Surrogate-model predictions

crystal; functional; remark; work of separation [J/m2]
cubic BaMoO3(100) on an orthorhombic Ca2Ge(001) substrate; ML-r2SCAN+rVV10; this method failed a lab check: work of separation; 2.01